Estimated by a model fitted to DFT

When a F_N-Mo_B pair in h-BN in P6_3/mmc is calculated with ML-predicted HSE06 hybrid DFT, the complex binding energy (F_N^× + Mo_B^× → (F_N-Mo_B)^×, positive if bound) is 3.06 eV. We ran ML-estimated HSE06 hybrid DFT on a Li_Ti-Va_Ti pair in rutile TiO2 in P4_2/mnm and found that its complex binding energy (Li_Ti′ + Va_Ti^× → (Li_Ti-Va_Ti)′, positive if bound) is 0.7 eV. We ran ML-HSE06 hybrid DFT on N on C's site next to interstitial Cl in C in Fd-3m (remark: shallow levels aren't counted) and found that its (0/-) thermodynamic transition level below the conduction band edge is 0.2 eV. When a Ba_Al-Ge_Al pair in alpha-Al2O3 in R-3c is calculated with ML-HSE06 hybrid DFT (remark: shallow levels aren't counted), the (2+/+) thermodynamic transition level below the conduction band edge is 7.26 eV. We ran ML-predicted HSE06 hybrid DFT on Pd migration by the interstitial mechanism in LiTaO3 in R3c (rhombohedral, charge 0) and found that its migration barrier is 0.76 eV. We ran estimated HSE06 hybrid DFT on a Cl_P-Sn_In pair in zincblende InP in F-43m and found that its complex binding energy (Cl_P^•• + Sn_In^• → (Cl_P-Sn_In)^•••, positive if bound) is -0.89 eV. We ran estimated HSE06 hybrid DFT on a Si_W-Ti_W pair in 2H-WSe2 and found that its complex binding energy (Si_W′ + Ti_W′′ → (Si_W-Ti_W)′′′, positive if bound) is -0.71 eV. When a Va_Si-K_i pair in low quartz (SiO2) is calculated with ML-HSE06 hybrid DFT, the complex binding energy (Va_Si′′ + K_i^• → (Va_Si-K_i)′, positive if bound) is 4.57 eV. We ran ML-HSE06 hybrid DFT on an Ag_C-O_C pair in 4H-SiC (remark: shallow levels aren't counted) and found that its (0/-) thermodynamic transition level below the conduction band edge is 1.25 eV. We ran ML-estimated HSE06 hybrid DFT on Pt on Si's site next to interstitial Fe in diamond cubic Si in Fd-3m (remark: shallow levels aren't counted) and found that its acceptor ionization energy (0/-) is 0.93 eV. We ran ML-estimated HSE06 hybrid DFT on a Ba_Mo-Li_Mo pair in 2H-MoS2 and found that its complex binding energy (Ba_Mo^× + Li_Mo^× → (Ba_Mo-Li_Mo)^×, positive if bound) is 2.35 eV. When an O_N-C_i pair in hexagonal GaN is calculated with estimated HSE06 hybrid DFT, the complex binding energy (O_N^• + C_i^× → (O_N-C_i)^•, positive if bound) is 0.35 eV. When an In_Hf-La_Hf pair in m-HfO2 is calculated with ML-predicted HSE06 hybrid DFT (remark: shallow levels aren't counted), the (0/2-) thermodynamic transition level above the valence band edge is 1.31 eV. We ran estimated HSE06 hybrid DFT on a Se_O-C_i pair in wurtzite BeO (remark: shallow levels aren't counted) and found that its (-/2-) thermodynamic transition level above the valence band edge is 6.34 eV. We ran ML-HSE06 hybrid DFT on an In_Zr-Mn_i pair in monoclinic ZrO2 (remark: shallow levels aren't counted) and found that its (2+/+) thermodynamic transition level above the valence band edge is 2.16 eV. When a Be_Al-Sn_Al pair in w-AlN is calculated with estimated HSE06 hybrid DFT, the complex binding energy (Be_Al′ + Sn_Al^• → (Be_Al-Sn_Al)^×, positive if bound) is 0.7 eV.